Machine-learning estimates, not calculations

{"compound": "NaYS2(10-14) deposited on Sr3Sn2O7(100)", "method": "surrogate r2SCAN+rVV10", "work of separation [J/m²]": 1.46}
{"compound": "CsCl(100) deposited on Ba2ZrO4(001)", "method": "surrogate r2SCAN+rVV10", "work of separation [J/m²]": 0.36}
{"compound": "Fm-3m Ac(111) on I41/amd YVO4(100)", "method": "surrogate r2SCAN+rVV10", "remark": "this method failed a lab check: work of separation", "work of separation [J/m²]": 1.67}
{"compound": "P63/mmc Zr(0001) on P-3m1 Sc2C(01-11)", "method": "surrogate r2SCAN+rVV10", "work of separation [J/m²]": 2.7}
{"compound": "YAg(110) deposited on Li(110)", "method": "surrogate r2SCAN+rVV10", "work of separation [J/m²]": 1.44}
{"compound": "Im-3 CoSb3(110) on P-4m2 InGaSb2(100) [zincblende (110)]", "method": "surrogate r2SCAN+rVV10", "work of separation [J/m²]": 1.27}
{"compound": "P4/nmm CaHI(001) on P4/nmm PrOCl(001)", "method": "surrogate r2SCAN+rVV10", "work of separation [J/m²]": 0.37}
{"compound": "Ir(111) on VB(111) (CrB structure)", "method": "surrogate r2SCAN+rVV10", "remark": "this method has passed no lab check, and failed one on pairs that react", "work of separation [J/m²]": 5.08}
{"compound": "Ce(111)/HfN(001) (rock salt structure) interface", "method": "surrogate r2SCAN+rVV10", "remark": "this method has passed no lab check, and failed one on pairs that react", "work of separation [J/m²]": 2.63}
{"compound": "MgAu(110) deposited on NbRh3(110)", "method": "surrogate r2SCAN+rVV10", "work of separation [J/m²]": 3.07}
{"compound": "GaPO4(10-10) deposited on BeSiN2(100)", "method": "surrogate r2SCAN+rVV10", "work of separation [J/m²]": 1.71}
{"compound": "Fm-3m CaSe(100) on P-3m1 BaMg2P2(10-11)", "method": "surrogate r2SCAN+rVV10", "work of separation [J/m²]": 0.81}
{"compound": "Pt3Sn(111)/Al2O3(01−12) (corundum structure) interface", "method": "surrogate r2SCAN+rVV10", "remark": "this method failed a lab check: a work of adhesion's change between two substrates", "work of separation [J/m²]": 1.14}
{"compound": "TiSi2(010) (Cmcm) deposited on tetragonal MoO2(001)", "method": "surrogate r2SCAN+rVV10", "work of separation [J/m²]": 3.46}
{"compound": "WSi2(001) deposited on GeSe(001)", "method": "surrogate r2SCAN+rVV10", "remark": "this method failed a lab check: work of separation", "work of separation [J/m²]": 0.95}
{"compound": "Al(100) deposited on Ba2HfS4(001)", "method": "surrogate r2SCAN+rVV10", "remark": "this method failed a lab check: work of separation", "work of separation [J/m²]": 0.66}
{"compound": "MoP(0001) deposited on InSb(111)A", "method": "surrogate r2SCAN+rVV10", "remark": "this method failed a lab check: work of separation", "work of separation [J/m²]": 3.07}
{"compound": "TiAl(101) deposited on ZnSnF6(01-12)", "method": "surrogate r2SCAN+rVV10", "remark": "this method failed a lab check: work of separation", "work of separation [J/m²]": 2.84}
{"compound": "Fdd2 Y3Ge5(001) on Pm-3m BaSnO3(100)", "method": "surrogate r2SCAN+rVV10", "remark": "this method failed a lab check: work of separation", "work of separation [J/m²]": 1.57}
{"compound": "Bi2MgO6(110) deposited on TlBr(110)", "method": "surrogate r2SCAN+rVV10", "work of separation [J/m²]": 0.78}
{"compound": "α-W(100) deposited on MgSb2O6(001)", "method": "surrogate r2SCAN+rVV10", "remark": "this method failed a lab check: work of separation", "work of separation [J/m²]": 5}
{"compound": "KPrS2(10-14) deposited on trigonal GeO2(10-10)", "method": "surrogate r2SCAN+rVV10", "work of separation [J/m²]": 1.3}
{"compound": "hexagonal MoS2(0001) deposited on MgAl2O4(111)", "method": "surrogate r2SCAN+rVV10", "work of separation [J/m²]": 0.78}
{"compound": "wurtzite CuI(11-20) deposited on trigonal GeO2(10-11)", "method": "surrogate r2SCAN+rVV10", "work of separation [J/m²]": 0.35}
{"compound": "Ti2AlN(0001) deposited on Cu3Ge(100)", "method": "surrogate r2SCAN+rVV10", "work of separation [J/m²]": 4.09}
{"compound": "Fm-3m NiSi2(110) on Fm-3m Ir(100)", "method": "surrogate r2SCAN+rVV10", "work of separation [J/m²]": 4.74}
{"compound": "Ni3N(11-21) deposited on Ti2GaC(0001)", "method": "surrogate r2SCAN+rVV10", "work of separation [J/m²]": 5.48}
{"compound": "SrSn(001) deposited on ScGe(001)", "method": "surrogate r2SCAN+rVV10", "work of separation [J/m²]": 1.04}
{"compound": "Pm-3m CsPbCl3(110) on Fd-3m Ge(110)", "method": "surrogate r2SCAN+rVV10", "work of separation [J/m²]": 0.52}
{"compound": "Ta2Ni(211) deposited on CaCl2(110)", "method": "surrogate r2SCAN+rVV10", "remark": "this method failed a lab check: work of separation", "work of separation [J/m²]": 0.77}
{"compound": "VIr3(110) deposited on KCl(110)", "method": "surrogate r2SCAN+rVV10", "remark": "this method failed a lab check: work of separation", "work of separation [J/m²]": 0.66}
{"compound": "Sc3InN(110) deposited on KNdTe2(10-14)", "method": "surrogate r2SCAN+rVV10", "remark": "this method failed a lab check: work of separation", "work of separation [J/m²]": 1.03}